Formula, Space group, System, Method, Remark, Result
amorphous La54As37Mg9 oxide, -, -, ML-r²SCAN, a learned potential made the glass, form. energy -3.00 eV per atom
Ca4In3Ag, P4/mmm, -, ML-r²SCAN, -, K0 38.1 GPa
Zn0.1875Cd0.8125Se/Zn0.375Mg0.625Se0.75Te0.25 on a (001) GaSb substrate, -, -, ML-HSE06+SOC, this method failed a lab check, conduction band step from the first layer to the second layer 0.93 eV
CaSnSeO6, P312, -, ML-r²SCAN+rVV10, -, estimated electronic band gap 3.22 eV
Ni6RhPd(101), "P4/mmm, #123", -, ML-RPBE, -, CO adsorption energy (RPBE) -1.59 eV
MoO2(010)–Pt(001) interface, -, -, ML-r²SCAN+rVV10, this method failed a lab check, work of separation (WoS) 1.43 J/m2
BaSrAl2B2O8, P1, "Sr migration by the vacancy mechanism, charge: 3, path: the easiest", ML-r²SCAN on a learned potential's paths, -, migration energy ΔEm 2.44 eV
ScRhPdAu, "Pmmm, #47", "neutral vacant gold site (Va_Au), Au-rich", ML-r²SCAN, -, formation energy E_f 2.00 eV